# Estimates from a network trained on simulations for known or invented materials (not calculations)

Task: estimate the ML-r2SCAN result for Ba8CrPt2Mg [P2/m].
Answer: theoretical density 4.71 g cm⁻³

Q: What does ML-r²SCAN+rVV10 give for In3Po4 [R-3m]?
A: The theoretical density is 8.36 g cm⁻³.

Q: What does ML-rev-vdW-DF2 give for GeLa2S [I4_1/amd]?
A: The theoretical density is 5.72 g cm⁻³.

Q: What does ML-PBEsol give for Sn6C2SeS [P3m1]?
A: The theoretical density is 5.89 g cm⁻³.

Task: estimate the ML-r2SCAN result for ordered FeGe0.5Si0.5AsO6 [Cmm2].
Answer: theoretical density 5.44 g cm⁻³

Q: What does ML-r2SCAN give for ordered Al0.5Ga0.5SnIrRh [P-6m2]?
A: The theoretical density is 11.5 g cm⁻³.

Task: estimate the ML-r2SCAN result for MgPd2Si [P4/mmm].
Answer: theoretical density 7.43 g cm⁻³

Q: What does ML-r2SCAN give for CsGaMo2O8 [P-3m1]?
A: The theoretical density is 3.92 g cm⁻³.

Task: estimate the ML-r²SCAN+rVV10 result for Cs3Se8UY3 [R-3m].
Answer: theoretical density 5.03 g cm⁻³

Q: What does ML-r2SCAN give for Sc3In2Ni5N6 [Immm]?
A: The theoretical density is 6.59 g cm⁻³.

Task: estimate the ML-r²SCAN+D4 result for AgK4O4P [P2_1/m].
Answer: theoretical density 2.91 g cm⁻³

Task: estimate the ML-r²SCAN+rVV10 result for CaGeS3 [Pm-3m].
Answer: theoretical density 3.40 g cm⁻³